cubic Au₃ZrSe₄ (space group P4̄3m, #215) / ML-r2SCAN+rVV10 / reflectance (dip in reflectance): 20.4 %
hexagonal Sr₂Zn₄GaNi₃Sb₄Au₅ (space group P6̄2m, #189) / ML-r²SCAN / reflectance (dip in reflectance): 46.5 %
Ba8Ir7Rh (space group C2/m) / ML-r2SCAN+rVV10 / reflectance (dip in reflectance): 41.5 %
tetragonal La₂ScMn₃Pd₄ (space group P4̄m2, #115) / ML-r²SCAN / reflectance (dip in reflectance): 42.0 %